Surrogate-model predictions

When an YMg (100)/Cr₅B₃ (001) junction is calculated with ML-predicted r2SCAN+rVV10, the work of interfacial separation is 3.93 J/m2.
When a LiF (100)/BiInO₃ (100) junction is calculated with ML-predicted r2SCAN+rVV10, the work of interfacial separation is 0.48 J/m2.
We ran ML-predicted r2SCAN+rVV10 on a Rh (100)/Ag₂O (100) junction (remark: this method failed a lab check: work of separation) and found that its work of interfacial separation is 3.2 J/m2.
We ran ML-predicted r2SCAN+rVV10 on Ir (111) on a B₂O₃ (01−11) substrate (remark: this method failed a lab check: a work of adhesion's change between two substrates) and found that its work of separation (WoS) is 0.48 J/m2.
When Pm-3m ScF3(100) on P4/nmm BiOCl(001) is calculated with ML-predicted r2SCAN+rVV10, the work of interfacial separation is 0.43 J/m2.
We ran ML-predicted r2SCAN+rVV10 on a KSmS₂ (0001)/Li₂S (111) junction and found that its work of interfacial separation is 0.39 J/m2.
When a tetragonal MoO₂ (101)/PrHg (111) junction is calculated with ML-predicted r2SCAN+rVV10, the work of interfacial separation is 2.72 J/m2.
We ran ML-predicted r2SCAN+rVV10 on a Cr (110)/MoC (11-20) junction and found that its work of interfacial separation is 4.47 J/m2.
We ran ML-predicted r2SCAN+rVV10 on Cm ScAl3N4(010) [wurtzite (11-20)] on Pnma GdScO3(110) and found that its work of interfacial separation is 2.56 J/m2.
When a Nb (110)/CuAu (001) junction is calculated with ML-predicted r2SCAN+rVV10, the work of interfacial separation is 3.87 J/m2.
When a TaN (10-10) (P-6m2)/LuIr₂ (110) junction is calculated with ML-predicted r2SCAN+rVV10, the work of interfacial separation is 2.94 J/m2.
When Mg(0001) on YB-ended YB2(11−21) (aluminium diboride structure) is calculated with ML-predicted r2SCAN+rVV10 (remark: this method has passed no lab check, and failed one on pairs that react), the work of separation (WoS) is 1.76 J/m2.
When a V₃Sn (100)/PtCoO₂ (11-20) junction is calculated with ML-predicted r2SCAN+rVV10, the work of interfacial separation is 3.97 J/m2.
When a CaGeN₂ (100)/BaO₂ (110) junction is calculated with ML-predicted r2SCAN+rVV10, the work of interfacial separation is 1.19 J/m2.
We ran ML-predicted r2SCAN+rVV10 on a ScAs (100)/BeO₂H₂ (011) junction (remark: this method failed a lab check: work of separation) and found that its work of interfacial separation is 0.64 J/m2.
We ran ML-predicted r2SCAN+rVV10 on Na (110) on a Ti-terminated Ti₂AlN (0001) substrate (remark: this method has passed no lab check, and failed one on pairs that react) and found that its work of separation (WoS) is 1.57 J/m2.
We ran ML-predicted r2SCAN+rVV10 on a Pd₅B₂ (201)/NiAs (10-10) junction and found that its work of interfacial separation is 2.24 J/m2.
When an Au (110)/CsCuO (110) junction is calculated with ML-predicted r2SCAN+rVV10 (remark: this method failed a lab check: work of separation), the work of interfacial separation is 0.53 J/m2.
When a Ni₃Si (111)/Bi₄Se₃ (0001) junction is calculated with ML-predicted r2SCAN+rVV10, the work of interfacial separation is 1.29 J/m2.
We ran ML-predicted r2SCAN+rVV10 on Pm-3m SrTiO3(110) on Fm-3m KF(100) and found that its work of interfacial separation is 0.36 J/m2.
When Pt(111) on TaSi2(10−11) (C40 structure) is calculated with ML-predicted r2SCAN+rVV10 (remark: this method has passed no lab check, and failed one on pairs that react), the work of separation (WoS) is 4.39 J/m2.
We ran ML-predicted r2SCAN+rVV10 on P63/mmc Pt2Si3(0001) on P-3m1 CaZn2P2(10-11) (remark: this method failed a lab check: work of separation) and found that its work of interfacial separation is 1.52 J/m2.
When an Ag₂F (10-10)/ZrB₂ (11-20) junction is calculated with ML-predicted r2SCAN+rVV10, the work of interfacial separation is 3.15 J/m2.
When a ScAl₃ (110)/MnBi (10-10) junction is calculated with ML-predicted r2SCAN+rVV10, the work of interfacial separation is 1.79 J/m2.